Output of a DFT surrogate (not simulated directly).

Within an ML model of a learned potential, amorphous Si86Y8Mg6 oxynitride with 15% N is found to have a ρ of 2.63 g/cc.